Machine-learning estimates, not calculations

We ran ML-estimated r2SCAN meta-GGA on lanthanum interstitial migration in 4H-CSi [P6_3mc, No. 186] (q=+1) and found that its migration barrier is 2.24 eV.
We ran ML-predicted r2SCAN meta-GGA on beryllium interstitial migration in β-N4Si3 [P6_3/m, No. 176] (q=0) and found that its migration barrier is 0.63 eV.
When Ar migration by the interstitial mechanism in HfZrO4 [Pc] (ordered ferroelectric, charge 0) is calculated with ML-predicted r2SCAN meta-GGA, the migration barrier is 1.49 eV.
We ran estimated HSE06 hybrid DFT on a pair made of vanadium in an interstitial position and carbon on the phosphorus site in zinc-blende InP and found that its complex binding energy (positive if bound) for (C_P–vanadium_i)^{0} from C_P^{-} + vanadium_i^{+} is 0.77 eV.
We ran estimated HSE06 hybrid DFT on Ti on Ga's site next to interstitial Be in wurtzite GaN [P63mc] and found that its complex binding energy (positive if bound) for (Ti_Ga–Be_i)^{3+} from Ti_Ga^{+} + Be_i^{2+} is -0.85 eV.
We ran ML-HSE06 hybrid DFT on interstitial Cl next to interstitial Fe in diamond cubic Si [Fd-3m] and found that its complex binding energy (positive if bound) for (Cl_i–Fe_i)^{+} from Cl_i^{+} + Fe_i^{0} is 0.61 eV.
When germanium interstitial migration in rock-salt MgO [Fm-3m, No. 225] (q=+4) is calculated with ML-predicted r2SCAN meta-GGA, the migration barrier is 2.37 eV.
We ran surrogate HSE06 hybrid DFT on a selenium–bromine defect pair (SeO–BrO) in monoclinic HfO2 (remark: shallow levels aren't counted) and found that its transition level ε(5+/3+) measured from the VBM is 0.98 eV.
We ran surrogate HSE06 hybrid DFT on a vacancy–barium defect pair (VTe–BaCd) in zinc-blende CdTe [F-43m, No. 216] and found that its complex binding energy (positive if bound) for (Ba_Cd–V_Te)^{0} from Ba_Cd^{0} + V_Te^{0} is 0.64 eV.
We ran ML-predicted HSE06 hybrid DFT on a zinc–gallium defect pair (ZnGe–GaGe) in diamond-cubic Ge (remark: shallow levels aren't counted) and found that its transition level ε(2-/3-) measured from the VBM is 0.5 eV.
We ran ML-predicted HSE06 hybrid DFT on a lithium–beryllium defect pair (Li_i–Be_i) in quartz (O2Si) [P3_221, No. 154] (remark: shallow levels aren't counted) and found that its transition level ε(+/-) measured from the VBM is 6.81 eV.
When gold interstitial migration in wurtzite BeO [P6_3mc, No. 186] (q=+1) is calculated with estimated r2SCAN meta-GGA, the migration barrier is 0.77 eV.
We ran ML-estimated HSE06 hybrid DFT on a manganese–potassium defect pair (MnHf–KSi) in tetragonal HfO4Si [I4_1/amd, No. 141] and found that its complex binding energy (positive if bound) for (K_Si–Mn_Hf)^{5-} from K_Si^{3-} + Mn_Hf^{2-} is -1.41 eV.
When a potassium–phosphorus defect pair (K_i–P_C) in diamond (C) is calculated with estimated HSE06 hybrid DFT, the complex binding energy (positive if bound) for (P_C–K_i)^{0} from P_C^{0} + K_i^{+} + e⁻ is 1.08 eV.
When Ca on Al's site next to Nb on Al's site in wurtzite AlN [P63mc] is calculated with ML-predicted HSE06 hybrid DFT, the complex binding energy (positive if bound) for Fermi energy at mid-gap is 1.25 eV.
We ran ML-estimated HSE06 hybrid DFT on interstitial F next to interstitial O in zinc-blende SiGe [F-43m] (an ordered alloy) and found that its complex binding energy (positive if bound) for (F_i–O_i)^{-} from F_i^{-} + O_i^{0} is 0.48 eV.